Surrogate-model predictions

Compound & Method & Remark & Work of separation [J/m^2] \\
\hline
I-43d Y2C3(110) on P21/c Pb2O3(10-1) & ML-estimated r2SCAN+rVV10 & this method failed a lab check: work of separation & 4.5 \\
Ag(111) on Mo2C(111) (ζ-Fe2N structure) & ML-estimated r2SCAN+rVV10 & this method has passed no lab check, and failed one on pairs that react & 2.3 \\
film of Pt(111) on BaO-terminated BaZrO$_{3}$(001) & ML-estimated r2SCAN+rVV10 & this method failed a lab check: a work of adhesion's change between two substrates & 1 \\
I4/mcm Ta2Si(101) on R-3m NaRhO2(10-14) & ML-estimated r2SCAN+rVV10 & this method failed a lab check: work of separation & 3 \\
YGe(001) (Cmcm) with a RuAl(100) (Pm-3m) overlayer & ML-estimated r2SCAN+rVV10 & - & 4.2 \\
Mo$_{5}$Si$_{3}$(110) (I4/mcm) with a LaMg(111) (Pm-3m) overlayer & ML-estimated r2SCAN+rVV10 & - & 2.6 \\
Ti(10-11) (P6$_{3}$/mmc) with an Y$_{2}$C(10-14) (R-3m) overlayer & ML-estimated r2SCAN+rVV10 & - & 2.4 \\
CdSnAs$_{2}$(110) (I-42d) with a BaCeO$_{3}$(001) (Pnma) overlayer & ML-estimated r2SCAN+rVV10 & - & 1.2 \\
P4/mmm TiAl(110) on Pm-3m ZrRh3(110) & ML-estimated r2SCAN+rVV10 & - & 4.8 \\
P-6m2 ZrTe(10-10) on Im-3m Li(100) & ML-estimated r2SCAN+rVV10 & - & 1.1 \\
TcP$_{3}$(100) (Pnma) with a TbMg(111) (Pm-3m) overlayer & ML-estimated r2SCAN+rVV10 & this method failed a lab check: work of separation & 2.9 \\
LaScO$_{3}$(111) (Pnma) with a Hf$_{5}$Ge$_{3}$(10-11) (P6$_{3}$/mcm) overlayer & ML-estimated r2SCAN+rVV10 & this method failed a lab check: work of separation & 2.2 \\
film of CuPd(110) on B-terminated ScB$_{2}$(0001) & ML-estimated r2SCAN+rVV10 & this method has passed no lab check, and failed one on pairs that react & 4.3 \\
TiSi(110) (Pnma) with a CoGe(100) (C2/m) overlayer & ML-estimated r2SCAN+rVV10 & - & 3.4 \\
film of Mo(110) on β-gallia-type Ga$_{2}$O$_{3}$(010) & ML-estimated r2SCAN+rVV10 & this method failed a lab check: a work of adhesion's change between two substrates & 3 \\
R-3m Bi2Se3(0001) on Fm-3m SrO(100) & ML-estimated r2SCAN+rVV10 & - & 0.4 \\